Machine-learning estimates for possibly hypothetical materials

Formula; Symmetry; Theory; Result
SrMgZr₄Al₂; R3̄m, no. 166; ML-r2SCAN meta-GGA; absorption of a small sphere in water (700 to 1350 nm) 4.69 μm²/μm³
HfSnPt₄Zn₂; P4/mmm, no. 123; ML-r2SCAN meta-GGA; cohesive energy 5.12 eV/atom
Pu2Th2Sc3Se4; I-42d; ML-r2SCAN+rVV10; density 8.71 g/cm³
NbNi₉In₂; P4/mmm, no. 123; ML-r2SCAN meta-GGA; colour CIELAB (L*) 83.7
SrNi₉Mg₂; P4/mmm, no. 123; ML-r2SCAN meta-GGA; states at the Fermi level 0.75 per eV per atom
TaZn6As8Pd8Ru3; C2/m; ML-r2SCAN meta-GGA; states at Fermi level 0.312 per eV per atom
Li3SbO4; Pmn21; ML-r2SCAN, of the electrons alone, at long wavelengths; refractive index 1.72
Zn₄Ge; R3̄m, no. 166; ML-r2SCAN meta-GGA; absorption of a small sphere in water (400 to 700 nm) 5.23 μm²/μm³